Output of a DFT surrogate for real and hypothetical materials (not first-principles results)

crystal & symmetry & case & theory & remark & result \\
\hline
GeThO3 & Pnma & - & ML-r2SCAN & - & bulk modulus B0 90 GPa \\
Ga7AlP8 & F-43m & substitutional Mg impurity at the Al site, growth conditions most conducive to defect formation & ML-r2SCAN with HSE06 band edges & further charges may be stable & ΔHf (EF = E_VBM + Eg/2) 0.5 eV \\